Task: estimate the ML-r2SCAN result for Li2CaLuMgGaN4 (P-1).
Answer: shear modulus μ 90 GPa

Task: estimate the ML-RPBE result for the (001) facet of tetragonal La2In4GaGe3 (P4mm, #99).
Answer: RPBE ΔE_ads(*H) 0.1 eV

Q: What does ML-r2SCAN give for NbMoCo (Fddd)?
A: The ΔEf is 0.0 eV per atom.

Q: What does ML-r2SCAN give for triclinic LaY2Sc2Ga6 (P1, #1)?
A: The plasma energy is 2.4 eV.

Task: estimate the ML-r2SCAN+rVV10 result for orthorhombic CsAuP (Cmce, #64).
Answer: mh 0.8 mₑ

Task: estimate the ML-r2SCAN+rVV10 result for SnOS (P4/nmm) (temperature: 300).
Answer: average lattice thermal conductivity κL at room temperature without isotope scattering (Boltzmann transport equation, r2SCAN) 16 W/(m·K)

Task: estimate the ML-HSE06 result for Tl3CuPt4P4S8 (P1).
Answer: estimated energy band gap 1.4 eV

Q: What does ML-r2SCAN+rVV10 give for SnSe2 monolayer supported on CuZn(110)?
A: The unrelaxed work of separation W_sep is 3.8 J/m².

Q: What does ML-r2SCAN+rVV10 give for rhombohedral AuScS2 (R3m, #160)?
A: The me* is 0.5 mₑ.

Q: What does ML-r2SCAN0 give for tetragonal Li2SeF6 (P4_2/mnm, #136)?
A: The εs is 9.

Task: estimate the ML-r2SCAN result for orthorhombic K2MgZrSe4 (Fddd, #70).
Answer: incompressibility 18 GPa

Task: estimate the ML-r2SCAN with HSE06's shift result for a-B0.32Si0.29La0.24W0.15O1.43N0.29 (remark: a learned potential made the glass; this method failed a lab check).
Answer: estimated Tauc gap 4.2 eV

Q: What does ML-r2SCAN+U give for PrCuF5 (C2/c)?
A: The me* is 21 mₑ.

Q: What does ML-r2SCAN give for rhombohedral Na3Cu6La(PO4)6 (R-3c, #167) (remark: without LO-TO splitting)?
A: The maximum zone-center phonon frequency (no LO-TO splitting) is 1158 1/cm.

Task: estimate the ML-r2SCAN+rVV10 result for the (22-1) facet of monoclinic LiCuIn2Te4 (Cc, #9).
Answer: ionisation energy 5.1 eV

Q: What does ML-r2SCAN+rVV10 give for tetragonal RbNaCdTe2 (I-4m2, #119)?
A: The incompressibility is 21 GPa.

Q: What does ML-r2SCAN+rVV10 give for a-As32Sb32Te28S8 (at.%) (remark: a learned potential made the glass)?
A: The density is 5.5 g/cc.

Q: What does ML-r2SCAN+rVV10 with HSE06 band edges give for the cubic CaO(100)/orthorhombic ZnSiN2(100) interface?
A: The Ev(CaO) - Ev(ZnSiN2) is -0.9 eV.

Q: What does ML-r2SCAN give for the (101) facet of orthorhombic Sr3Be2ZnSi3 (Cmcm, #63)?
A: The vacuum work function is 3.3 eV.

Q: What does ML-r2SCAN give for an OsB2 contact on AlN(0001)?
A: The interface energy is 2.3 J/m².

Task: estimate the ML-r2SCAN with HSE06's shift result for a-La2O3–TeO2–TiO2 (49.3 mol% La2O3, 35.8 mol% TeO2, 14.9 mol% TiO2) (remark: a learned potential made the glass; this method failed a lab check).
Answer: estimated Tauc gap 3.9 eV

Task: estimate the ML-r2SCAN+rVV10 result for a tetragonal CuAl2(110)/hexagonal ZrTe(10-10) stack (remark: this method failed a lab check).
Answer: work of interfacial separation 0.9 J/m²

Q: What does ML-r2SCAN give for monoclinic TlSbO4 (C2/c, #15)?
A: The shear modulus μ is 51 GPa.

Task: estimate the ML-r2SCAN+U result for monoclinic NiP2O7 (C2, #5).
Answer: estimated energy band gap 0.5 eV

Q: What does ML-r2SCAN+rVV10 with HSE06 band edges give for the orthorhombic Y3TaO7(100)/TiO2(110) (P4_2/mnm) interface?
A: The Ev(Y3TaO7) - Ev(TiO2) is 0.6 eV.

Task: estimate the ML-r2SCAN+rVV10 with HSE06 band edges result for arsenic incorporated on the selenium sublattice (As_Se) in triclinic BeIn2Se2O2 (P1, #1) (remark: further charges may be stable).
Answer: E(0/-) - E_VBM 1.0 eV

Q: What does ML-r2SCAN+rVV10 give for the (110) facet of tetragonal NaMg2AlTe4 (I-42m, #121)?
A: The specific surface energy is 0.4 J/m².

Q: What does ML-r2SCAN give for triclinic AlInFe2O6 (P-1, #2)?
A: The optical dielectric constant is 4.9.

Task: estimate the ML-r2SCAN result for amorphous SiO2/HfO2 with a mixed-oxide dipole layer (50% W, 50% Te) (remark: a learned potential made the glass; this method failed a lab check; the HfO2 is largely crystalline).
Answer: change in threshold voltage -0.70 V

Task: estimate the ML-r2SCAN result for trigonal BaNb2O6 (barium metaniobate) (P31m, #157).
Answer: average linear thermal expansion coefficient at room temperature 9 ppm/°C

Task: estimate the ML-r2SCAN result for Sr2Rh5Sn4 (Fmmm).
Answer: estimated energy band gap 0.0 eV

Q: What does ML-r2SCAN+rVV10 give for KPdCl3 (C2/m)?
A: The me* is 1.3 mₑ.